# Estimates from a network trained on simulations for materials that may not exist (not simulated directly)

Crystal, Symmetry, System, Functional, Valence band maximum below the vacuum level [eV]
Ca5Sr3Ti3S18, C2/m, (111) surface, ML-r2SCAN, 4.80
barium iron fluoride BaFeF5, "C2/c, #15", (110) surface plane, ML-r2SCAN, 6.92
magnesium indium gallium selenide Mg5In4Ga4Se17, "I-4, #82", (100) surface plane, ML-r²SCAN+rVV10, 6.07
Ag2 Hg1 Se4 Si1, "I-42m, #121", (001) surface plane, ML-r2SCAN, 5.15
lanthanum scandium nitride LaScN2, "R-3m, #166", (0001) surface plane, ML-r2SCAN, 2.01
P4O7S, P-1, (001) surface, ML-r2SCAN, 6.93
trigonal lanthanum(III) fluoride, -, (0001) surface plane, ML-r2SCAN, 8.97
potassium zinc phosphide KZn4P3, "P4/mmm, #123", (102) surface plane, ML-r²SCAN+rVV10, 3.86
potassium bismuth oxide K11Bi5O11, "Cm, #8", (20-1) surface plane, ML-r²SCAN+rVV10, 2.59
zinc iron fluoride ZnFeF5, "C2/c, #15", (110) surface plane, ML-r²SCAN+U, 9.10
lead cadmium fluoride PbCd2F6, "P321, #150", (10-10) surface plane, ML-r2SCAN, 7.28
sodium iridium selenide NaIrSe2, "P-3m1, #164", (0001) surface plane, ML-r²SCAN+rVV10, 1.82
Ce2 S7 Si2, "P-1, #2", (100) surface plane, ML-r2SCAN, 5.40
silver aluminum fluoride AgAlF5, "Immm, #71", (110) surface plane, ML-r2SCAN, 8.75
sodium europium chromium oxide NaEuCr2O8, "I-4m2, #119", (001) surface plane, ML-r2SCAN, 7.41
thallium titanium bromide Tl2TiBr6, "P21/c, #14", (100) surface plane, ML-r²SCAN+rVV10, 6.76
Na2BeSiSe4, C2, (001) surface, ML-r2SCAN, 5.00
zinc monosulfide, "F-43m, #216", (110) surface plane, ML-r2SCAN, 6.31
Cu2 Ge1 S2 Te1, "Imm2, #44", (130) surface plane, ML-r²SCAN+rVV10, 5.12
lanthanum indium aluminum sulfide LaIn2AlS6, "C2/c, #15", (110) surface plane, ML-r²SCAN+rVV10, 6.49
Al1 As4 Ga1 Ge1 Mg1, "P21, #4", (101) surface plane, ML-r2SCAN, 5.19
UReO6, Pc, (010) surface, ML-r2SCAN, 6.54
indium monochloride, "Cmcm, #63", (130) surface plane, ML-r²SCAN+rVV10, 4.82
Cd2AsP, P212121, (011) surface, ML-r²SCAN+rVV10, 4.66